Estimated by a model fitted to DFT

bcc Mo(110) grown on cubic YZn(111) by ML-r²SCAN+rVV10 => work of separation 3.29 J/m2
Cu(001) in contact with Sn-terminated CaSnO3(010) by ML-r²SCAN+rVV10 (remark: this method failed a lab check: a work of adhesion's change between two substrates) => work of separation 1.71 J/m2
monoclinic NbSe3(001) grown on rhombohedral MoS2(0001) by ML-r²SCAN+rVV10 (remark: this method failed a lab check: work of separation) => work of separation 0.32 J/m2
WC-type MoP(10-10) grown on tetragonal Y2BiO2(101) by ML-r²SCAN+rVV10 => work of separation 1.32 J/m2